Calculated results with some random noise added

Crystal & Space group & System & Functional & Remark & Result \\
\hline
wurtzite GaN & P63mc & Mn on Ga's site next to Zn on Ga's site & approximate HSE06 & - & E$_{b}$ for Mn$_\text{Ga}^{×}$ + Zn$_\text{Ga}$′ → (Mn$_\text{Ga}$-Zn$_\text{Ga}$)′ (positive if bound) 0.29 eV \\
monoclinic ZrO2 & P21/c & Ga on Zr's site next to La on Zr's site & approximate HSE06 & the host may rearrange around Ga_Zr–La_Zr(0) & E$_{b}$ for neutral pair from neutral constituents (positive if bound) 1.95 eV \\
4H-SiC & - & S$_\text{C}$-Sc$_\text{Si}$ & approximate HSE06 & - & E$_{b}$ for S$_\text{C}^{••}$ + Sc$_\text{Si}$′ → (S$_\text{C}$-Sc$_\text{Si}$)$^{•}$ (positive if bound) 1.37 eV \\
monoclinic HfO2 & P21/c & Al on Hf's site next to Nb on Hf's site & approximate HSE06 & - & E$_{b}$ for neutral pair from neutral constituents (positive if bound) 3.55 eV \\
sinoite (Si$_{2}$N$_{2}$O) & - & Al$_\text{Si}$-Al$_\text{Si}$ & approximate HSE06 & - & E$_{b}$ for neutral pair from neutral constituents (positive if bound) 0.19 eV \\
wurtzite AlN & - & Zr$_\text{Al}$-Va$_\text{Al}$ & approximate HSE06 & v_Al can rearrange into a lower defect & E$_{b}$ for neutral pair from neutral constituents (positive if bound) 3.05 eV \\
α-Al$_{2}$O$_{3}$ & R-3c, No. 167 & F$_\text{O}$-Ti$_\text{Al}$ & approximate HSE06 & - & E$_{b}$ for Fermi level in the middle of the gap (positive if bound) -0.22 eV \\
diamond cubic Si & Fd-3m, No. 227 & C$_\text{Si}$-Ni$_\text{i}$ & approximate HSE06 & - & E$_{b}$ for Fermi level at the valence band maximum (positive if bound) 0.16 eV \\
zinc-blende SiGe & F-43m & P on Ge's site next to interstitial H, an ordered alloy & approximate HSE06 & - & E$_{b}$ for neutral pair from neutral constituents (positive if bound) 1.81 eV \\
2H-MoS2 & P63/mmc & C on S's site next to F on S's site & approximate HSE06 & - & E$_{b}$ for C$_\text{S}$′ + F$_\text{S}^{×}$ → (C$_\text{S}$-F$_\text{S}$)′ (positive if bound) 1.18 eV \\
ordered Hf$_{0.5}$Zr$_{0.5}$O$_{2}$ & Pc, No. 7 & F$_\text{O}$-Ta$_\text{Hf}$, ordered arrangement of the alloy atoms & approximate HSE06 & - & E$_{b}$ for F$_\text{O}^{•}$ + Ta$_\text{Hf}^{×}$ → (F$_\text{O}$-Ta$_\text{Hf}$)$^{•}$ (positive if bound) 0.25 eV \\
α-quartz SiO$_{2}$ & - & N$_\text{O}$-P$_\text{Si}$ & approximate HSE06 & the host may rearrange around N_O–P_Si(-2) & E$_{b}$ for N$_\text{O}$′ + P$_\text{Si}$′ → (N$_\text{O}$-P$_\text{Si}$)′′ (positive if bound) 0.5 eV \\